Pr$_2$S$_7$Si$_2$ [P$\bar{1}$, No. 2]
functional: ML-HSE06
remark: 4f levels left out
estimated band gap: 3.3 eV

La4Ti9Si24 [P-3], (0001) surface
functional: ML-r²SCAN
work function: 3.6 eV

CaSnTe2 [Pm]
functional: ML-r²SCAN+rVV10, quasi-harmonic to first order
mean linear thermal expansion at 300 K by r2SCAN: 14 10⁻⁶/K

Y2Zn3Pb6 [Cmcm], (010) surface
functional: ML-r²SCAN
work function: 4.0 eV

C$_8$CdCl$_2$Li$_{14}$N$_6$O$_2$ [P$\bar{1}$, No. 2]
functional: ML-r²SCAN+rVV10
hole mass: 4 m_e

NbScSi$_2$ [P2/c, No. 13]
functional: ML-r²SCAN
shear modulus: 93 GPa

InSnSe [R-3m]
functional: ML-r²SCAN+rVV10
electron effective mass: 0.09 m_e

NdMgFeBrF7 [Ccce]
functional: ML-HSE06
electronic permittivity: 2.6

O$_6$ScSnW [P4$_2$nm, No. 102], for T = 300 K
functional: ML-r²SCAN+U
isotopically pure lattice thermal conductivity: 15 W/(m K)

Ba$_2$BrF$_7$Sr$_2$ [P2$_1$/m, No. 11]
functional: ML-HSE06, on the structure from r²SCAN
electronic permittivity in HSE06: 2.4

Mn$_3$Rb$_2$ [Cmc2$_1$, No. 36], (110) surface plane, from the bulk band edges
functional: ML-HSE06
ionization potential: 2.4 eV

monolayer WS$_2$/RhTe$_2$
functional: ML-r²SCAN+rVV10 with HSE06 band edges
remark: this method failed a lab check
electron barrier: 1.1 eV

P-3m1 Sc2C(01-11) on Pnma YFeO3(001)
functional: ML-r²SCAN+rVV10 with HSE06 band edges
remark: this method failed a lab check
electron barrier: 0.9 eV

BeCd$_2$HgSe$_4$ [I$\bar{4}$2m, No. 121], cadmium on the beryllium site (CdBe), at the allowed chemical potentials that minimize its formation energy
functional: ML-r²SCAN+rVV10 with HSE06 band edges
remark: further charges may be stable
formation energy with Fermi level in mid gap: 0.0 eV

F$_6$HgRa$_2$ [Immm, No. 71]
functional: ML-r²SCAN
hole mass: 6 m_e

InAs(110)–AuAl$_2$ interface
functional: ML-r²SCAN
interface energy: 0.7 J/m²

InP(110)–Ni$_2$In$_3$ interface
functional: ML-r²SCAN with HSE06 band edges
remark: this method failed a lab check
electron barrier: 0.4 eV

Ca$_2$O$_4$Ti [Pnma, No. 62]
functional: ML-HSE06
electronic permittivity: 3.1

ordered W$_{0.5}$Mo$_{0.5}$S$_2$ [Cmm2, No. 35], interstitial hydrogen atom (H$_\text{i}$)
functional: ML-r²SCAN+rVV10 with HSE06 band edges
remark: further charges may be stable
transition level above valence band (0/-1): 1.2 eV

Sb$_5$ScY$_4$ [I4/m, No. 87]
functional: ML-r²SCAN+rVV10
bulk modulus: 66 GPa

MgSnP2 [Pna21]
functional: ML-r²SCAN+rVV10, quasi-harmonic to first order
mean linear thermal expansion at 300 K by r2SCAN: 4 10⁻⁶/K

N$_2$Ni$_8$O$_3$ [C2/m, No. 12]
functional: ML-r²SCAN
formation energy: -0.3 eV/atom

Fe$_7$Ga$_{12}$ [P$\bar{1}$, No. 2], (01$\bar{1}$) surface plane
functional: ML-PBEsol
work function: 4.5 eV

Ag$_2$AlV [Cmcm, No. 63], (111) surface plane
functional: ML-r²SCAN
surface energy: 1.3 J/m2